Neural-network predictions for real and hypothetical materials (not calculations)

## tetragonal ordered Mg0.5Hg0.5SiSb2 (I-4, No. 82)
ML-r2SCANh results
low-frequency dielectric constant: 16.0

## rhombohedral SnCr3Na3S8 (R-3m, No. 166), Br incorporated on the S sublattice, defect formation energy minimized over growth conditions
ML-r2SCAN with HSE06 band edges results
remark: further charges may be stable
formation energy for E_F in the middle of the band gap: 0.61 eV

## neodymium iron silicide NdFe2Si2 (I4/mmm, No. 139), Fe and Nd on each other's sites, charge: 0
ML-DFT-r2SCAN results
energy required to interchange two atoms on nearby lattice sites: 4.99 eV

## crystalline W3TaC4 in contact with amorphous ZrO2
ML-DFT-r2SCAN results
remark: a learned potential made the glass
unrelaxed W_sep: 1.93 J m⁻²

## rhombohedral SnSr4Se2S3 (R-3m, No. 166), Ag interstitial
an ML model of the study of a defect (r2SCAN, against HSE06's band edges) results
remark: further charges may be stable
formation energy of the defect with the Fermi level at mid-gap, under growth conditions that favour it: 1.34 eV

## orthorhombic CoCaAsP (Pmm2, No. 25)
ML-DFT-r2SCAN results
estimated bandgap: 0.00 eV

## orthorhombic WNbGaMgN4 (Pbcm, No. 57)
ML-DFT-r2SCAN results
shear modulus: 190 GPa

## Ti3GeO8 (Immm), neutral Ti vacancy, Ti-rich
ML-DFT-r2SCAN results
defect formation enthalpy ΔH_f: 14.19 eV